Output of a DFT surrogate for known or invented materials (not simulated directly).

lithium nickel vanadate (Pnma, No. 62) by ML-r²SCAN+U => distance to the next conduction band of its spin 0.00 eV